# Learned estimates of DFT results for known or invented materials

We ran ML-r²SCAN+U on Ba7BiH4U4O24 in P-4 and found that its bulk elastic modulus is 86 GPa.
We ran ML-r2SCAN on Na4H2HfO5 in I4mm and found that its hole eff. mass is 4.8 m0.
When amorphous Zr91Ba9 oxide is calculated with ML-r²SCAN+rVV10 (remark: a learned potential made the glass), the elastic modulus (E) is 123 GPa.
We ran ML-r²SCAN+rVV10 with HSE06 band edges on TiN(001) in contact with BiOCl(001) and found that its Schottky barrier Φn is -0.43 eV.
When orthorhombic SrNdSbS4 in Pnma is calculated with ML-r²SCAN+rVV10, the isotopically pure average lattice thermal conductivity at 300 K (r2SCAN, BTE) is 1.34 W m⁻¹ K⁻¹.
When orthorhombic Fr2Zn3S4 in Ibam is calculated with ML-r²SCAN+rVV10, the hole eff. mass is 1.81 m0.
We ran ML-r²SCAN with hybrid band edges on an a-Tm0.7Ga0.3O1.29N0.14/GaN gate stack (remark: a learned potential made the glass; this method failed a lab check; 4f levels left out) and found that its band offset CBM(insulator) − CBM(semiconductor) is 1.12 eV.
When NbN(100)/1L-SnSe2 is calculated with ML-r²SCAN+rVV10 with HSE06 band edges (remark: this method failed a lab check), the Schottky barrier Φn is 0.02 eV.